{"formula": "Nb3Zr/a-Al2O3, interfacial oxygen 4.5 nm⁻²", "xc": "ML-DFT-r2SCAN", "remark": "a learned potential made the glass", "unrelaxed work of separation [J/m²]": 2.6}
{"formula": "amorphous SiO2/HfO2 interface modified by an oxide layer of 75 at.% Mg and 25 at.% Rb on a cation basis", "xc": "ML-DFT-r2SCAN", "remark": "a learned potential made the glass; this method failed a lab check; the HfO2 is largely crystalline", "threshold shift [V]": -0.86}
{"formula": "Cu", "sg": "Fm-3m", "case": "dilute Al solute", "xc": "ML-DFT-r2SCAN", "heat of solution from its element [eV]": -0.8}
{"formula": "rhombohedral FePt36Sn23", "sg": "R3, #146", "xc": "ML-DFT-r2SCAN", "shear modulus [GPa]": 36}
{"formula": "orthorhombic BrF15Te2", "sg": "Pnma, #62", "xc": "ML-r2SCAN+rVV10", "shear modulus [GPa]": 6}
{"formula": "K3NaRu2O8", "sg": "C2/c", "xc": "ML-r2SCAN+U", "electronic permittivity": 3.1}
{"formula": "rhombohedral FeIn8Ir6Pd2Rh9", "sg": "R-3m, #166", "case": "one palladium and one iridium atom with their lattice sites swapped, charge: 0", "xc": "ML-DFT-r2SCAN", "energy to exchange two nearby atoms [eV]": -0.2}
{"formula": "interface between Co(0001) and Y2Si2O7(110)", "xc": "ML-r2SCAN+rVV10", "remark": "this method failed a lab check", "work of separation [J/m²]": 1.1}
{"formula": "monoclinic C12H8N2O4Se", "sg": "C2/c, #15", "xc": "ML-r2SCAN+rVV10", "hole mass [m_e]": 5}
{"formula": "Al", "sg": "Fm-3m", "case": "dilute Bi solute", "xc": "ML-DFT-r2SCAN", "heat of solution from its element [eV]": 1.9}
{"formula": "monoclinic AgO5PZr", "sg": "C2/c, #15", "xc": "ML-DFT-r2SCAN", "electronic permittivity": 3.6}
{"formula": "monoclinic CGe4Ta", "sg": "C2/m, #12", "xc": "ML-DFT-r2SCAN", "bulk modulus [GPa]": 123}
{"formula": "hexagonal In3Pt2", "sg": "P6_3/mmc, #194", "case": "one platinum and one indium atom with their lattice sites swapped, charge: 0", "xc": "ML-DFT-r2SCAN", "energy to exchange two nearby atoms [eV]": 2.2}
{"formula": "rhombohedral CrGeTe3(0001)/TiO2(101) [I4_1/amd]", "xc": "ML-r2SCAN+rVV10 with HSE06 band edges", "valence offset (film less substrate) [eV]": 3.0}
{"formula": "monoclinic Ag3Cu3Ga3In3Mg16", "sg": "C2/m, #12", "xc": "ML-DFT-r2SCAN", "formation energy [eV per atom]": -0.1}
{"formula": "monoclinic AgCu5PdRh", "sg": "C2, #5", "xc": "ML-DFT-r2SCAN", "bulk modulus [GPa]": 164}